# A fitted model's guesses

We ran ML-r²SCAN on La2Ge24Ir2Au3O8 [R3] and found that its reflectance (550 nm) is 42.6 %.
When RuCo₇ [Fm3̄m] is calculated with ML-r²SCAN, the reflectance (550 nm) is 64.7 %.
When MnFeRuAl [F4̄3m] is calculated with ML-r²SCAN, the reflectance (550 nm) is 56.3 %.
When Mg4ZrInFe [P42/mnm] is calculated with ML-r²SCAN, the reflectance (550 nm) is 56.9 %.
When La2Ni4MgSn3 [P-4m2] is calculated with ML-r²SCAN, the reflectance (550 nm) is 47.3 %.
We ran ML-r²SCAN on MnIr₇Sb₂ [I4/mmm] and found that its reflectance (550 nm) is 62.0 %.
When CaZn₅Au₆ [P2/m] is calculated with ML-r²SCAN, the reflectance (550 nm) is 75.3 %.
We ran ML-r²SCAN on Si₈Ga [Fm3̄m] and found that its reflectance (550 nm) is 41.7 %.